Estimates, from a fitted model

For each compound: ML-estimated band gap [eV]; ML-estimated shear modulus [GPa]; ML-estimated H_V [gigapascals]; ML-estimated thermal conductivity [W/(m K)]
Al0.75In0.25N (P6_3mc) = 3.95 103 13.6 21
B3 K1 O7 Zn2 = 4.25 27.4 5.7 3.1
Dy3 In1 Ni1 S7 = 1.61 33.2 4.44 1.2
S6 Sn1 Zr2 = 1.75 23.7 2.39 4.7
Tm0.95Y0.05IO = 4.33 24.8 3.10 2.8
Bi1.9In0.1Te2Se = 0.33 18.7 0.87 0.72
Hg1 Li2 O2 = 3.30 23.6 2.66 4.4
CaTb2Pr2In6S16 = 1.57 30.4 2.88 0.9
In0.87Cu0.13Se = 1.04 17.3 1.87 1.0
LiMg2Fe2N3 = 1.03 79 6.6 11
Fe3 O10 Rb1 S2 Zn1 = 3.04 33.0 4.70 2.0
I19 In3 Sn4 Tl2 = 2.14 7.7 0.64 0.33
Cs2SnI5.65Br0.35 = 1.26 5.2 0.64 0.37
I2 O6 Pb1 = 3.76 16.9 1.98 1.1
Ba2 S6 Sm1 Tl1 = 2.11 21.6 2.32 0.74
ordered GaSi0.5Sn0.5S3 = 2.45 18.4 2.56 1.1
KGaTe2 = 1.65 11.9 1.04 1.3
Na2SiMnS4 = 3.19 15.9 1.96 1.7
Hf1 K1 O8 Sc1 Te2 = 4.08 28.3 4.53 1.4
GaSb0.56As0.44 = 0.76 39.2 5.2 11
Ni0.85Mn0.15O = 3.69 85 6.1 12
Cd3AsS4I (P63mc) = 2.48 15.4 1.44 0.69
Lu2Tc2O7 = 1.15 91 13.1 3.2
Er(AgSe)3 = 1.07 19.6 1.01 0.45
Cs1 F9 Pd2 = 2.32 10.1 2.46 1.3
Ag1 Ga1 Hg2 Te4 = 0.33 16.2 0.90 0.9
B2 N4 O1 Pb4 = 1.97 21.0 3.59 2.4
Ge0.95In0.05 = 0.58 38.5 5.7 10
BaGaCuS3 = 2.60 28.6 2.92 1.0
Mg1 Se4 Si1 Sr1 = 3.21 20.3 2.55 1.1
La0.9Y0.1NbTeO6 = 3.79 37.8 4.46 1.6
K6Ta0.43Nb3.57Se25 = 1.48 10.2 1.19 0.71